Estimated by a model fitted to DFT

compound & functional & remark & result \\
\hline
Fm-3m Ni(111) on Fd-3m YIr2(111) & surrogate r²SCAN+rVV10 & - & interface separation energy 3.54 J m⁻² \\
PaAs(100) covered by Ca(110) & surrogate r²SCAN+rVV10 & - & interface separation energy 1.18 J m⁻² \\
CdTe(111)B covered by NbSe₂(0001) & surrogate r²SCAN+rVV10 & this method failed a lab check: work of separation & interface separation energy 0.35 J m⁻² \\
La₃TaO₇(001) covered by Nb₃S₄(10-10) & surrogate r²SCAN+rVV10 & this method failed a lab check: work of separation & interface separation energy 1.42 J m⁻² \\
Pd(111) covered by Cr₃C₂(001) & surrogate r²SCAN+rVV10 & - & interface separation energy 4.48 J m⁻² \\
TiW(110) [bcc (110)] covered by TaB(010) & surrogate r²SCAN+rVV10 & - & interface separation energy 5.85 J m⁻² \\
CrB(111) covered by Nb₆C₅(021) & surrogate r²SCAN+rVV10 & - & interface separation energy 3.51 J m⁻² \\
CaTe(100) covered by Ag₂O(110) & surrogate r²SCAN+rVV10 & - & interface separation energy 1.24 J m⁻² \\
CuInS₂(101) covered by Rh(111) & surrogate r²SCAN+rVV10 & this method failed a lab check: work of separation & interface separation energy 2.2 J m⁻² \\
Sb(0001) on top of Ta₂O₅(110) & surrogate r²SCAN+rVV10 & this method failed a lab check: a work of adhesion's change between two substrates & work of interfacial separation per unit area 0.38 J m⁻² \\
TaN(10-10) (P-6m2) covered by PtCoO₂(11-20) & surrogate r²SCAN+rVV10 & - & interface separation energy 1.95 J m⁻² \\
YH₂(111) covered by MgCu₂(111) & surrogate r²SCAN+rVV10 & - & interface separation energy 1.98 J m⁻² \\
Im-3m Nb(111) on C2/m Ni3Sn4(20-1) & surrogate r²SCAN+rVV10 & - & interface separation energy 3.56 J m⁻² \\
ZnPtF₆(01-12) covered by Be(0001) & surrogate r²SCAN+rVV10 & this method failed a lab check: work of separation & interface separation energy 1.53 J m⁻² \\
PrB₆(111) covered by WB₂(0001) & surrogate r²SCAN+rVV10 & - & interface separation energy 3.93 J m⁻² \\
P63/mmc Sr(10-11) on Pm-3n V3Sn(110) & surrogate r²SCAN+rVV10 & - & interface separation energy 2.08 J m⁻² \\
cubic GeTe(111) covered by MgCl₂(0001) & surrogate r²SCAN+rVV10 & - & interface separation energy 0.16 J m⁻² \\
Pm-3m ZrRh3(111) on P-31m Ta2N(10-10) & surrogate r²SCAN+rVV10 & - & interface separation energy 4.61 J m⁻² \\
Pt₂Si₃(10-10) covered by ZrTe₃(001) & surrogate r²SCAN+rVV10 & - & interface separation energy 0.64 J m⁻² \\
Pb(110) covered by LaTe(100) & surrogate r²SCAN+rVV10 & - & interface separation energy 0.84 J m⁻² \\
F-43m AlAs(100) on Pbca ZnSb(100) & surrogate r²SCAN+rVV10 & - & interface separation energy 1.58 J m⁻² \\
La₂SiO₅(010) covered by Al(100) & surrogate r²SCAN+rVV10 & this method failed a lab check: work of separation & interface separation energy 0.86 J m⁻² \\
Pt₂Ge₃(100) covered by Ru(10-10) & surrogate r²SCAN+rVV10 & - & interface separation energy 3.93 J m⁻² \\
NaCl(110) covered by InGaSb₂(100) [zincblende (110)] & surrogate r²SCAN+rVV10 & - & interface separation energy 0.23 J m⁻² \\
InGaSb₂(100) [zincblende (110)] covered by LaGaO₃(100) & surrogate r²SCAN+rVV10 & - & interface separation energy 0.72 J m⁻² \\
CuInS₂(101) covered by NiGe(101) & surrogate r²SCAN+rVV10 & this method failed a lab check: work of separation & interface separation energy 1.37 J m⁻² \\
CdCl₂(0001) covered by Y₃Ge₅(010) & surrogate r²SCAN+rVV10 & this method failed a lab check: work of separation & interface separation energy 0.37 J m⁻² \\
Co₂MnGa(110) covered by Co₂B(211) & surrogate r²SCAN+rVV10 & - & interface separation energy 4.33 J m⁻² \\
Ca₃GeO(110) covered by Nd(0001) & surrogate r²SCAN+rVV10 & this method failed a lab check: work of separation & interface separation energy 1.5 J m⁻² \\
Fddd TiSi2(010) on P4/nmm AgLaOS(001) & surrogate r²SCAN+rVV10 & this method failed a lab check: work of separation & interface separation energy 1.75 J m⁻² \\
P63/mmc Hf(0001) on P-1 Nb2Se9(010) & surrogate r²SCAN+rVV10 & this method failed a lab check: work of separation & interface separation energy 3.3 J m⁻² \\
HgIn(11-20) covered by Pm(0001) & surrogate r²SCAN+rVV10 & - & interface separation energy 2.28 J m⁻² \\